Surrogate-model predictions

Within ML-estimated r²SCAN+rVV10, Pm-3m VIr3(100) on Fm-3m CoSi2(111) is found to have a work of separation of 4.77 J/m².

TiSi₂ (001) (C54 structure) with a Ca (111) overlayer was studied in ML-estimated r²SCAN+rVV10 (remark: this method has passed no lab check, and failed one on pairs that react), where its work of separation equals 1.81 J/m².

Within ML-estimated r²SCAN+rVV10, the Cu (111)/LuIr₂ (111) interface is found to have a work of separation of 3.51 J/m².

Within ML-estimated r²SCAN+rVV10, the Y₂BiO₂ (001)/Ag₃Sn (100) interface is found to have a work of separation of 2.1 J/m².